{"compound": "HgxCd1−xSe (x = 0.6875)/In0.375Ga0.625As0.5625Sb0.4375 interface on GaSb(001)", "method": "ML-HSE06+SOC", "remark": "this method failed a lab check", "conduction-band offset (second layer minus the first layer) [eV]": 0.66}
{"compound": "TiAl-terminated Ti3AlN(001) (antiperovskite type) covered by Ir(111)", "method": "ML-r2SCAN+rVV10", "remark": "this method failed a lab check", "ideal work of separation [J/m2]": 5.17}
{"compound": "Mo2B/Ga2AsP(001)", "method": "ML-r2SCAN with HSE06 band edges", "remark": "this method failed a lab check", "E_c − E_F at the interface [eV]": 1.00}
{"compound": "sulvanite-type copper vanadium selenide", "system": "F_Se", "method": "ML-HSE06 hybrid DFT", "remark": "further charges may be stable", "(0/-1) thermodynamic transition level above the valence band edge [eV]": 1.05}
{"compound": "GaMgScON glass (29.3 at.% Ga, 10.7 at.% Mg, 4.4 at.% Sc, 43.9 at.% O and 11.7 at.% N)", "method": "ML-r2SCAN meta-GGA", "remark": "a learned potential made the glass", "predicted band gap including tail states [eV]": 2.63}
{"compound": "GaHfBO5", "space_group": "P2_1/c", "system": "(30-2) slab", "method": "ML-r2SCAN meta-GGA", "ionization energy [eV]": 7.22}
{"compound": "MoZr3", "space_group": "I4/mmm", "system": "Zr_i diffusion, path: the easiest", "method": "ML-r2SCAN on a learned potential's paths", "migration energy [eV]": 0.20}
{"compound": "BaNdPSe", "space_group": "R3m", "system": "N_Se, optimal growth conditions for forming the defect", "method": "ML-r2SCAN+rVV10 with HSE06 band edges", "remark": "further charges may be stable", "defect formation energy with E_F halfway between the VBM and CBM [eV]": 1.58}